{"compound": "Zr2TiCo3NiSi3", "space_group": "P4/nmm, no. 129", "method": "ML-PBEsol", "rigidity modulus [GPa]": 98}